Surrogate-model predictions

With ML-estimated HSE06, we obtain for a complex of Te on the Si site and an extra, interstitial Cu atom in diamond cubic Si a pair binding energy at total charge +2 of -0.11 eV.

Calculations on a copper atom occupying an aluminum site next to a missing aluminum atom in alpha-Al2O3 (R-3c) with ML-predicted HSE06 yield an equilibrium binding energy at the valence band's top of -0.42 eV.